Machine-learning estimates.

Q: What does ML-DFT-r2SCAN give for monoclinic Fr<sub>3</sub>CsTh<sub>2</sub>F<sub>12</sub> in #15?
A: The total (electronic + ionic) dielectric constant is 9.

Task: estimate the ML-HSE06+SOC result for In0.125Al0.875N/In0.375Al0.625N on GaN(10−10) (remark: this method failed a lab check).
Answer: hole barrier from In<sub>0.125</sub>Al<sub>0.875</sub>N into In<sub>0.375</sub>Al<sub>0.625</sub>N -0.4 eV

Task: estimate the ML-DFT-r2SCAN result for amorphous Si-Nb-O (cation ratio Si:Nb = 84:16) (remark: a learned potential made the glass).
Answer: static relative permittivity 4.8

Q: What does ML-DFT-r2SCAN give for the (100) face of cubic Mn in #223?
A: The WF is 4.1 eV.

Task: estimate the ML-r2SCAN+rVV10 result for Im-3m Na (110) on top of Fd-3m PrMg<sub>2</sub> (111) (remark: this method failed a lab check).
Answer: work of separation (WoS) 0.9 J m-2

Q: What does ML-r2SCAN with HSE06's shift give for amorphous Hf-Mg-O (cation ratio Hf:Mg = 59:41) (remark: a learned potential made the glass; this method failed a lab check)?
A: The predicted optical gap E<sub>opt</sub> from Tauc extrapolation is 5.6 eV.

Q: What does an ML model of the study of adsorption in HSE06 (starting from r2SCAN's structures) give for the (0001) face of hexagonal WO<sub>2</sub> in #194?
A: The adsorption energy E<sub>ads</sub> of H at the HSE06 level is 1.7 eV.

Q: What does ML-DFT-r2SCAN give for tetragonal AgAlSi<sub>2</sub>As<sub>4</sub> in #112?
A: The E<sub>f</sub> is -0.1 eV atom⁻¹.

Q: What does ML-r2SCAN+rVV10 give for the (11-1) face of monoclinic InTi<sub>5</sub>Se<sub>2</sub>S<sub>6</sub> in #12?
A: The WF is 4.6 eV.

Task: estimate the ML-HSE06+SOC result for the junction between InGaAs (In content 25%) and Al<sub>0.25</sub>Ga<sub>0.75</sub>As<sub>0.625</sub>Sb<sub>0.375</sub>, pseudomorphic on In<sub>0.3125</sub>Al<sub>0.6875</sub>As(001) (remark: this method failed a lab check).
Answer: electron barrier from In<sub>0.25</sub>Ga<sub>0.75</sub>As into Al<sub>0.25</sub>Ga<sub>0.75</sub>As<sub>0.625</sub>Sb<sub>0.375</sub> 0.6 eV

Task: estimate the ML-r2SCAN+rVV10 with HSE06 band edges result for magnesium-site iron (Fe<sub>Mg</sub>) in tetragonal AgMg<sub>2</sub>GaTe<sub>4</sub> in #121 (remark: further charges may be stable).
Answer: charge-state transition level (0/+) referenced to the VBM 0.4 eV

Task: estimate the ML-DFT-r2SCAN result for amorphous Fe83P9Zr8 (remark: a learned potential made the glass).
Answer: dens. 7.3 g/cm3

Q: What does ML-DFT (LDA) give for rhombohedral Ra<sub>3</sub>Os<sub>2</sub>O<sub>9</sub> in #166?
A: The shear modulus of elasticity is 43 GPa.

Task: estimate the ML-DFT-HSE06 result for orthorhombic Cu<sub>6</sub>Tc<sub>3</sub>Sn<sub>2</sub>Br<sub>6</sub>O<sub>13</sub> in #71.
Answer: predicted band-gap energy 1.8 eV

Task: estimate the ML-r2SCAN with HSE06 band edges result for RhGe deposited on GaN (000-1) (remark: this method failed a lab check).
Answer: Schottky barrier height for electrons 1.1 eV

Q: What does ML-DFT-r2SCAN give for rhombohedral Tm<sub>4</sub>S<sub>3</sub> in #166?
A: The resistivity ρ at 300 K is 57 μΩ-cm.